Estimates for ideal, clean interfaces

Formula & Functional & Remark & Result \\
\hline
In(101) on a β-silicon nitride-type Si$_3$N$_4$(10−10) substrate & surrogate r2SCAN+rVV10 & this method failed its lab check & separation work 1 J m⁻² \\
P2$_1$/m HfTe$_3$(001) on top of Im-3m Fe(110) & surrogate r2SCAN+rVV10 & - & ideal work of separation (W$_{sep}$) 1.6 J m⁻² \\
Li(110) on a corundum-type In$_2$O$_3$(01−12) substrate & surrogate r2SCAN+rVV10 & this method failed a lab check: a work of adhesion's change between two substrates & separation work 2.3 J m⁻² \\
P213 CoSi(100) on P4/nmm CaHBr(001) & surrogate r2SCAN+rVV10 & this method failed a lab check: work of separation & ideal work of separation (W$_{sep}$) 0.3 J m⁻² \\
I4/mmm NbPd$_3$(001) on top of Fm-3m Li$_2$Te(111) & surrogate r2SCAN+rVV10 & this method failed a lab check: work of separation & ideal work of separation (W$_{sep}$) 1.2 J m⁻² \\
Pm-3m YB$_6$(110) on top of I4/mmm Nd$_2$O$_2$Te(103) & surrogate r2SCAN+rVV10 & this method failed a lab check: work of separation & ideal work of separation (W$_{sep}$) 1.4 J m⁻² \\
Fm-3m Rh(110) on top of Amm2 BaTiO$_3$(010) & surrogate r2SCAN+rVV10 & this method failed a lab check: work of separation & ideal work of separation (W$_{sep}$) 1.4 J m⁻² \\
Pm-3m NiAl(110) on top of I222 Ag$_2$BaSnS$_4$(001) & surrogate r2SCAN+rVV10 & this method failed a lab check: work of separation & ideal work of separation (W$_{sep}$) 1.1 J m⁻² \\
Imm2 SrSi6N8(010) on Fm-3m Rb2S(111) & surrogate r2SCAN+rVV10 & - & ideal work of separation (W$_{sep}$) 0.4 J m⁻² \\
P-3m1 Co$_2$AlSi$_2$(01-11) on top of Pnma SrHfO$_3$(010) & surrogate r2SCAN+rVV10 & this method failed a lab check: work of separation & ideal work of separation (W$_{sep}$) 1.5 J m⁻² \\
Re(0001) on a Sn-terminated SrSnO$_3$(010) substrate & surrogate r2SCAN+rVV10 & this method failed a lab check: a work of adhesion's change between two substrates & separation work 2.4 J m⁻² \\
Pm-3m LaPb$_3$(111) on top of P6$_3$/mmc NiAs(10-11) & surrogate r2SCAN+rVV10 & - & ideal work of separation (W$_{sep}$) 1.9 J m⁻² \\